Machine-learning estimates, not calculations

When interstitial Si neighboring an interstitial Ni atom in silicon is calculated with ML-hybrid DFT (HSE06) (remark: shallow levels aren't counted), the transition level above valence band (0/-1) is 1.04 eV.
We ran surrogate hybrid DFT (HSE06) on Se on O's site next to Ti on Zr's site in HfZrO4 (space group Pc) (an ordered alloy) and found that its binding energy (positive if they attract) (Fermi level at mid-gap) is 0.68 eV.
When an interstitial H atom neighboring a Mg-for-Zn substitution in sphalerite (zinc(II) sulfide) is calculated with surrogate hybrid DFT (HSE06), the binding energy (positive if they attract) (Fermi level at mid-gap) is 0.18 eV.
When an interstitial H atom neighboring a C-for-O substitution in C-type yttrium(III) oxide is calculated with estimated hybrid DFT (HSE06) (remark: shallow levels aren't counted), the transition level above valence band (+5/+3) is 2.21 eV.
When Be on Al's site next to Li on Al's site in α-Al2O3 (space group R-3c) is calculated with ML-estimated hybrid DFT (HSE06) (remark: shallow levels aren't counted), the transition level above valence band (-1/-2) is 1.83 eV.
We ran surrogate hybrid DFT (HSE06) on an interstitial Ni atom neighboring a Nb-for-Hf substitution in baddeleyite-type hafnium dioxide (remark: shallow levels aren't counted) and found that its transition level above valence band (-2/-3) is 5.63 eV.
When an interstitial vanadium atom neighboring a Ta-for-Al substitution in aluminum nitride is calculated with ML-estimated hybrid DFT (HSE06) (remark: shallow levels aren't counted), the transition level above valence band (-1/-2) is 5.6 eV.
We ran ML-hybrid DFT (HSE06) on an In-for-La substitution neighboring a Hf-for-La substitution in A-lanthanum(III) oxide (remark: shallow levels aren't counted) and found that its transition level above valence band (+1/-1) is 4.56 eV.
When a Hf monovacancy neighboring a Nb-for-Hf substitution in hafnon (hafnium orthosilicate) is calculated with surrogate hybrid DFT (HSE06), the binding energy (positive if they attract) (Nb_Hf(+1) + v_Hf(-4) → Nb_Hf–v_Hf(-3)) is 1.56 eV.
We ran estimated hybrid DFT (HSE06) on In on Zr's site next to Ti on Zr's site in monoclinic ZrO2 (space group P21/c) and found that its binding energy (positive if they attract) (Fermi level at mid-gap) is 0.14 eV.
We ran ML-predicted hybrid DFT (HSE06) on a Se-for-Ge substitution neighboring an As-for-Si substitution in zinc blende Si₀.₅Ge₀.₅ (ordered alloy) and found that its binding energy (positive if they attract) (Fermi level at the valence band's top) is -0.72 eV.
We ran ML-predicted hybrid DFT (HSE06) on a Zn-for-Zr substitution neighboring a C-for-O substitution in zircon-type ZrSiO₄ (remark: shallow levels aren't counted) and found that its transition level above valence band (0/-2) is 3.88 eV.